Estimates, from a fitted model

ML-estimated ΔH_f [eV/atom]:
AgBiAs2: 0.04
EuCr2: 0.12
Cd4N: 0.21
Gd0.8Sm0.2FeO2.968: -2.83
Y4Al23Pd6: -0.62
CrSi5 (P-42_1m): -0.13
Y4As3 (I-43d): -1.46
WAs3: -0.13